# A fitted model's guesses for possibly hypothetical materials (not calculations)

ML-DFT-r2SCAN gives rhombohedral TiV3Fe2B4Ir6 (R3m, No. 160) a C_abs/V of a small sphere in water (700–1350 nm) of 3.20 μm²/μm³. ML-DFT-r2SCAN predicts that hexagonal Ti4SiC3 (P63/mmc, No. 194) has a C_abs/V of a small sphere in water (700–1350 nm) of 5.00 μm²/μm³. ML-DFT-r2SCAN gives NiCoIr2 (I-4m2) a C_abs/V of a small sphere in water (700–1350 nm) of 2.30 μm²/μm³. ML-DFT-r2SCAN gives tetragonal Y2CoVC (P4/mmm, No. 123) a C_abs/V of a small sphere in water (700–1350 nm) of 5.72 μm²/μm³. ML-DFT-r2SCAN predicts that trigonal MgInP (P3m1, No. 156) has a C_abs/V of a small sphere in water (700–1350 nm) of 3.23 μm²/μm³. ML-DFT-r2SCAN gives Ni2PdMn3 (I-4c2) a C_abs/V of a small sphere in water (700–1350 nm) of 4.75 μm²/μm³. ML-DFT-r2SCAN predicts that tetragonal CaZrPPd3 (P4/mmm, No. 123) has a C_abs/V of a small sphere in water (700–1350 nm) of 6.26 μm²/μm³. ML-DFT-r2SCAN gives tetragonal VTa8 (I4/mmm, No. 139) a C_abs/V of a small sphere in water (700–1350 nm) of 4.33 μm²/μm³.